Surrogate-model predictions for materials that may not exist (not first-principles results):

Formula  Symmetry  Case  Theory  Result
trigonal YOS2  P3m1, no. 156  -  ML-r2SCAN+SOC  coefficient α of the linear-in-k spin splitting in the conduction band 0.058 eV Å
ZnAs8O21  P-1  -  ML-r2SCAN+SOC  r2SCAN gap with SOC 2.1 eV
triclinic CrMg3Sr3F15  P-1, no. 2  T/K = 300  ML-r2SCAN+U  κ_lat (grain size 100 nm) 1.5 W m-1 K-1
monoclinic Au5Sr8  C2/m, no. 12  -  ML-DFT-r2SCAN  formation enthalpy with spin-orbit coupling -0.6 eV atom⁻¹
La3Ho4Cr6Ni3Pt2  P2/m  -  ML-DFT-r2SCAN  density of electronic states at εF 0.60 per eV per atom
triclinic ReNb9Mn3B3As7  P1, no. 1  -  ML-DFT-r2SCAN  ε2 at 1 eV excluding the intraband (Drude) term 37
monoclinic AuNb3K4O10  Pm, no. 6  -  ML-DFT-r2SCAN  lattice contribution to the static dielectric constant 29
monoclinic GaCu2Ca2  C2/m, no. 12  -  ML-DFT-r2SCAN  highest plasma frequency ωp in any direction 4.3 eV